a-Si₃₅.₇Ca₁.₁O₄₄.₉N₁₈.₃ by ML-r2SCAN+rVV10 (remark: a learned potential made the glass) -> formation energy E_f -2.32 eV atom⁻¹
orthorhombic Zn₇BPd₆ (Fmm2), (001)-oriented surface by ML-PBEsol -> work function Φ 4.45 eV
orthorhombic K₂Zn₂Cd₂Si₃O₁₁ (Imma) by ML-r2SCAN (remark: without LO-TO splitting) -> highest phonon wavenumber at q = 0 (without LO–TO splitting) 1042 1/cm
tetragonal Ag₂MgSiTe₄ (I4̄2m), titanium replacing silicon by an ML model of the study of a defect (r2SCAN+rVV10, against HSE06's band edges) (remark: further charges may be stable) -> defect formation energy at mid-gap under the most favorable growth conditions 0.83 eV
rhombohedral Ca₄SnSe₂Te₃ (R3̄m), hydrogen interstitial defect by an ML model of the study of a defect (r2SCAN, against HSE06's band edges) (remark: further charges may be stable) -> defect formation energy at mid-gap under the most favorable growth conditions 1.68 eV
trigonal W₃MoTe₆Se₂ (P3m1), (0001)-oriented surface by ML-r2SCAN+rVV10 -> VBM depth below vacuum 4.76 eV
triclinic Au₅Ga₂Al₂ (P1̄), (010)-oriented surface by ML-r2SCAN -> γ_surf 0.79 J/m2
triclinic Mg₈Ge₁₈O₄₁(GaO₃)₂ (P1) by ML-r2SCAN (remark: without LO-TO splitting) -> highest phonon wavenumber at q = 0 (without LO–TO splitting) 912 1/cm
orthorhombic CsCdInF₆ (Imma) by ML-r2SCAN -> E_form -2.77 eV atom⁻¹
monoclinic TiSn(PO₄)₂ (P2₁/m) by ML-r2SCAN -> E_form -2.47 eV atom⁻¹
LaMgSn (P63/mmc), Mg and Sn on each other's sites, charge: 0 by ML-r2SCAN -> formation energy of a close antisite pair 1.28 eV
a-Si₁₄.₁Hf₁₂.₇Mg₇.₆B₁.₈O₆₃.₈ by ML-r2SCAN+rVV10 (remark: a learned potential made the glass) -> formation energy E_f -3.22 eV atom⁻¹
amorphous Si16As8Se57Te19 by ML-r2SCAN+rVV10 (remark: a learned potential made the glass) -> density ρ 4.16 g/cm3
monoclinic Eu₂Fe₃O₉Br (P2/c) by ML-GW (G0W0@r2SCAN) -> estimated energy gap 0.33 eV
Sr2La4Zr3Ti3Pd5 (C2/m) by ML-PBEsol -> estimated energy gap 0.00 eV
rhombohedral Zr₂Ir₃Ge₂ (R3m) by ML-r2SCAN -> estimated energy gap 0.00 eV